# ML estimates for known or invented materials

When an Al atom occupying a Sc lattice site (AlSc) in Sc2O3 [C2/m] is calculated with ML-r²SCAN with HSE06 band edges (remark: further charges may be stable), the (0/+) thermodynamic transition level above the valence band edge is 0.56 eV.
We ran ML-r²SCAN on a learned potential's paths on vacancy-mediated Be self-diffusion in Be2TiO4 [R-3] (ion charge: 3, path: the easiest) and found that its migration energy barrier is 1.28 eV.